A fitted model's guesses.

Formula, Symmetry, Theory, Remark, Result
Mg23O32, Pm, ML-r2SCAN+U, -, enthalpy of formation -2.4 eV per atom
RuAl(110) on top of CoSi2(111), -, ML-r2SCAN+rVV10, this method failed a lab check, work of separation (WoS) 4.0 J/m²